Crystal & Space group & Case & Theory & Remark & IP [eV] \\
\hline
rhombohedral InIF$_6$(01$\bar{1}$2) surface & R$\bar{3}$, No. 148 & - & ML-r2SCAN meta-GGA & - & 7.87 \\
tetragonal Li$_2$BaPu$_2$O$_7$(110) surface & I4/mmm, No. 139 & - & ML-r2SCAN meta-GGA & - & 4.90 \\
monoclinic Sc$_2$Al$_2$GeO$_8$(20$\bar{1}$) surface & C2/m, No. 12 & - & ML-r2SCAN meta-GGA & - & 7.97 \\
orthorhombic PdFe$_4$O$_8$(101) surface & Cmmm, No. 65 & - & ML-r²SCAN+U+rVV10 & - & 6.29 \\
monoclinic RaNiP$_2$O$_7$(010) surface & P2$_1$/c, No. 14 & - & ML-r²SCAN+U+rVV10 & - & 6.20 \\
orthorhombic Zr$_3$OsN$_6$(110) surface & Cmc2$_1$, No. 36 & - & ML-r2SCAN meta-GGA & - & 4.26 \\
Er2V2CuS3O18 & Pbcn & (010) surface & ML-r²SCAN+rVV10 & 4f levels left out & 7.96 \\
rhombohedral Mg$_2$CeSnN$_4$(01$\bar{1}$8) surface & R$\bar{3}$m, No. 166 & - & ML-r²SCAN+rVV10 & - & 4.14 \\
beta-Hf$_2$O(PO$_4$)$_2$(100) surface & - & - & ML-r2SCAN meta-GGA & - & 7.82 \\
rhombohedral Ca$_2$Ho$_2$MgIr$_2$O$_{12}$(0001) surface & R$\bar{3}$, No. 148 & - & ML-r2SCAN meta-GGA & 4f levels left out & 5.61 \\
cubic ordered Mg$_{0.25}$Hg$_{0.75}$S(100) surface & P$\bar{4}$3m, No. 215 & - & ML-r2SCAN meta-GGA & - & 6.04 \\
orthorhombic In$_5$SnAs$_3$Te(011) surface & C222$_1$, No. 20 & - & ML-r²SCAN+rVV10 & - & 4.99 \\